Estimated by a model fitted to DFT

## tetragonal Co2B(110)/hexagonal MgB2(0001) junction
surrogate r2SCAN+rVV10 results
W_sep: 5.26 J m-2

## fcc Ag(110)/orthorhombic TaVO5(100) junction
surrogate r2SCAN+rVV10 results
remark: this method failed a lab check: work of separation
W_sep: 0.46 J m-2

## Cu3Au-type PaIr3(100)/orthorhombic CaAg(001) junction
surrogate r2SCAN+rVV10 results
W_sep: 3.26 J m-2

## cubic TiRu(100)/hexagonal Pt2B(0001) junction
surrogate r2SCAN+rVV10 results
W_sep: 4.89 J m-2

## tetragonal HgI2(001)/tetragonal PrSF(001) junction
surrogate r2SCAN+rVV10 results
W_sep: 0.24 J m-2

## orthorhombic CaNb2O4(010)/α-BiNbO4(100) junction
surrogate r2SCAN+rVV10 results
W_sep: 1.71 J m-2

## P63/mmc C(0001) on P-3m1 Hf2N2S(0001)
surrogate r2SCAN+rVV10 results
remark: this method failed a lab check: work of separation
W_sep: 0.42 J m-2

## P4/mmm TiAlN2(110) [rock salt (100)] on F-43m InAs(100)
surrogate r2SCAN+rVV10 results
remark: this method failed a lab check: work of separation
W_sep: 1.3 J m-2

## Pm-3m ErMg(100) on Fd-3m HfMo2(100)
surrogate r2SCAN+rVV10 results
W_sep: 4.05 J m-2

## Fm-3m Co2MnSn(111) on Fd-3m MgCu2(111)
surrogate r2SCAN+rVV10 results
W_sep: 3.41 J m-2

## tetragonal CoPt(001)/hexagonal ZnS(0001)A [4H polytype] junction
surrogate r2SCAN+rVV10 results
remark: this method failed a lab check: work of separation
W_sep: 1.88 J m-2

## rutile RuO2(101)/tetragonal AgInS2(101) junction
surrogate r2SCAN+rVV10 results
remark: this method failed a lab check: work of separation
W_sep: 0.9 J m-2

## P6/mmm ZrB2(11-20) on Cmcm ScSi(010)
surrogate r2SCAN+rVV10 results
W_sep: 2.95 J m-2

## C40 NbGe2(10-10)/tetragonal Ti5Se4(100) junction
surrogate r2SCAN+rVV10 results
W_sep: 1.46 J m-2

## monoclinic Gd3BiO3(20-1)/β-BaCu4S3(010) junction
surrogate r2SCAN+rVV10 results
W_sep: 1.42 J m-2

## ilmenite-type CaSnO3(01-12)/hexagonal MoTe2(0001) junction
surrogate r2SCAN+rVV10 results
W_sep: 0.39 J m-2

## orthorhombic SrNbO3(100)/orthorhombic P(010) junction
surrogate r2SCAN+rVV10 results
remark: this method failed a lab check: work of separation
W_sep: 1.32 J m-2

## R-3m KLaTe2(01-12) on I-42d CuGaS2(101)
surrogate r2SCAN+rVV10 results
W_sep: 0.73 J m-2

## cubic ScS(100)/cubic SrZrO3(100) junction
surrogate r2SCAN+rVV10 results
remark: this method failed a lab check: work of separation
W_sep: 1.02 J m-2

## L12 CuAu3(111)/CsCl-type ThTe(111) junction
surrogate r2SCAN+rVV10 results
W_sep: 2.98 J m-2

## hexagonal NbB2(0001)/cubic GaN(110) junction
surrogate r2SCAN+rVV10 results
remark: this method failed a lab check: work of separation
W_sep: 3.31 J m-2

## cubic LaTe(100)/fcc Co(110) junction
surrogate r2SCAN+rVV10 results
W_sep: 2.03 J m-2

## trigonal Ta2C(0001)/hexagonal TaB2(0001) junction
surrogate r2SCAN+rVV10 results
W_sep: 6.66 J m-2

## tetragonal ZnSnP2(100)/tetragonal BaWO4(001) junction
surrogate r2SCAN+rVV10 results
W_sep: 0.41 J m-2